ML estimates (not simulated directly):

| crystal | method | E$_c$ − E$_F$ at the interface [eV] |
|---|---|---|
| CuZn(110) on LaScO3(010) (orthorhombic perovskite structure) | ML-r2SCAN+rVV10 with HSE06 band edges | 3.01 |
| Cu (111) on SrO (001) | ML-r2SCAN+rVV10 with HSE06 band edges | 2.49 |
| Sn (100) on AlF$_3$ (01$\bar{1}$2) | ML-r2SCAN+rVV10 with HSE06 band edges | 1.61 |
| Os (0001) on ZnO (11$\bar{2}$0) | ML-r2SCAN+rVV10 with HSE06 band edges | 0.21 |